Estimates, from a fitted model

For each compound: ML-estimated melting point [K]; ML-estimated heat of formation [eV per atom]; ML-estimated Debye temperature θ_D [K]
Rb$_2$HgBr$_4$: 648 -1.43 98
ZnBGaS$_4$: 1281 -0.82 370
Fe$_3$MnI$_4$Cl$_6$: 703 -0.88 150
SrGe$_2$I$_4$Br$_2$: 611 -0.93 130
Bi$_3$Se$_3$PbI$_5$: 788 -0.40 120
Ba2Eu2Al5BiSe13: 1356 -1.50 200
Na$_2$Gd: 650 0.08 150
Cs$_{0.47}$Li$_{3.53}$H$_8$N$_4$ (I$\bar{4}$): 624 -0.44 440